Properties predicted by machine learning for possibly hypothetical materials (not first-principles results)

## Lu2MoO6 [I-42m], (112) facet
ML-DFT-r2SCAN results
surface energy: 0.87 J/m²